{"compound": "TiGeTe₄(010) surface", "space_group": "Cmc2₁", "method": "ML-r²SCAN+D4", "E_vac − E_VBM [eV]": 4.71}
{"compound": "Ge3SiTe5", "space_group": "P3m1", "system": "(10-12) surface", "method": "ML-r²SCAN+rVV10", "E_vac − EF [eV]": 4.72}
{"compound": "GaAs₀.₃₇₅P₀.₆₂₅/Cd₀.₈₇₅Mg₀.₁₂₅S₀.₈₇₅Se₀.₁₂₅ heterostructure on InP(001)", "method": "ML-HSE06+SOC", "remark": "this method failed a lab check", "conduction band offset Ec(Cd₀.₈₇₅Mg₀.₁₂₅S₀.₈₇₅Se₀.₁₂₅) − Ec(GaAs₀.₃₇₅P₀.₆₂₅) [eV]": -0.32}
{"compound": "Li₂Mo₃O₁₀", "space_group": "C2/m", "method": "ML-DFT-r2SCAN", "formation enthalpy [eV atom⁻¹]": -2.15}
{"compound": "C₂₂H₃₂N₁₂O₁₀Zn", "space_group": "P1̄", "method": "ML-r²SCAN+rVV10", "formation enthalpy [eV atom⁻¹]": -0.35}
{"compound": "InAs₀.₈₇₅Sb₀.₁₂₅/In₀.₀₆₂₅Al₀.₉₃₇₅As heterostructure on InP(001)", "method": "ML-HSE06+SOC", "remark": "this method failed a lab check", "valence band offset Ev(InAs₀.₈₇₅Sb₀.₁₂₅) − Ev(In₀.₀₆₂₅Al₀.₉₃₇₅As) [eV]": 0.68}
{"compound": "BaSnO3", "space_group": "Pm-3m", "system": "Ga on Sn's site", "method": "ML-DFT-HSE06", "remark": "further charges may be stable", "(1+/0) defect level above the top of the valence band [eV]": 0.47}
{"compound": "VCrCoIr(110) surface", "space_group": "Pmmm", "method": "ML-DFT-r2SCAN", "E_vac − EF [eV]": 4.32}